Estimated by a model fitted to DFT

According to surrogate r²SCAN+rVV10, an YB6 (111) [Pm-3m]/NiSb (10-10) [P63/mmc] junction has a work of separation of 0.8 J/m².

According to surrogate r²SCAN+rVV10, a ZrO2 (111) [Fm-3m]/B6P (01-12) [R-3m] junction has a work of separation of 1.9 J/m².

According to surrogate r²SCAN+rVV10, a TiIr3 (100) [Pm-3m]/MgAl2Se4 (0001) [R-3m] junction (remark: this method failed a lab check: work of separation) has a work of separation of 1.3 J/m².

At the surrogate r²SCAN+rVV10 level, Pnnm Zr2Se(100) on Pm-3m MgAg(100) shows a work of separation of 1.6 J/m².

According to surrogate r²SCAN+rVV10, brookite-structured TiO2 (001) covered by CuPd (110) (remark: this method failed a lab check: a work of adhesion's change between two substrates) has a work of separation of 1.2 J/m².

According to surrogate r²SCAN+rVV10, P21212 Pd7Se4(100) on Pm-3m CsPbF3(100) (remark: this method failed a lab check: work of separation) has a work of separation of 0.7 J/m².

At the surrogate r²SCAN+rVV10 level, a Pd (100) [Fm-3m]/ZrB2 (10-11) [P6/mmm] junction shows a work of separation of 4.1 J/m².

According to surrogate r²SCAN+rVV10, Fm-3m MnS(100) on I4/mmm Bi2O2Se(103) has a work of separation of 0.7 J/m².

According to surrogate r²SCAN+rVV10, a Nb3Al2C (100) [P4132]/W5Si3 (110) [I4/mcm] junction has a work of separation of 4.4 J/m².

According to surrogate r²SCAN+rVV10, Ccce AuSn4(001) on P-6m2 MoP(0001) has a work of separation of 3.2 J/m².

At the surrogate r²SCAN+rVV10 level, a CaAg (010) [Cmcm]/RbHoSe2 (11-20) [R-3m] junction (remark: this method failed a lab check: work of separation) shows a work of separation of 1 J/m².

At the surrogate r²SCAN+rVV10 level, a BeS (110) [F-43m]/Na2Se (110) [Fm-3m] junction shows a work of separation of 0.6 J/m².

At the surrogate r²SCAN+rVV10 level, a TaN (10-10) [P-62m]/Ni3C (01-12) [R-3c] junction shows a work of separation of 4.1 J/m².

According to surrogate r²SCAN+rVV10, an In (001) [I4/mmm]/Ca3Ti2O7 (100) [Cmc21] junction (remark: this method failed a lab check: work of separation) has a work of separation of 0.7 J/m².

According to surrogate r²SCAN+rVV10, a BaSnO3 (100) [Pm-3m]/BiSe2 (100) [C2/m] junction has a work of separation of 1.1 J/m².

At the surrogate r²SCAN+rVV10 level, a Co (10-10) [P63/mmc]/Ti6Ge5 (011) [Ibam] junction shows a work of separation of 3.9 J/m².

At the surrogate r²SCAN+rVV10 level, C49-structured TiSi2 (001) covered by Cu (001) (remark: this method has passed no lab check, and failed one on pairs that react) shows a work of separation of 3 J/m².

According to surrogate r²SCAN+rVV10, a LaYO3 (110) [Pnma]/SiC (111)A [F-43m] junction has a work of separation of 3 J/m².

According to surrogate r²SCAN+rVV10, a TmAu (100) [Pm-3m]/Ta2B (211) [I4/mcm] junction has a work of separation of 3.3 J/m².

According to surrogate r²SCAN+rVV10, P-62m TaN(10-10) on F-43m AlP(111)A (remark: this method failed a lab check: work of separation) has a work of separation of 2.7 J/m².

According to surrogate r²SCAN+rVV10, P42/mnm FeF2(101) on I41/amd HfSiO4(110) has a work of separation of 1.7 J/m².

At the surrogate r²SCAN+rVV10 level, Pm-3m TbZn(100) on R-3m NaYS2(0001) (remark: this method failed a lab check: work of separation) shows a work of separation of 0.9 J/m².

According to surrogate r²SCAN+rVV10, a FeRh (110) [Pm-3m]/LaSb (100) [Fm-3m] junction has a work of separation of 2 J/m².

According to surrogate r²SCAN+rVV10, a TaB (010) [Cmcm]/AlSb (110) [F-43m] junction (remark: this method failed a lab check: work of separation) has a work of separation of 3.2 J/m².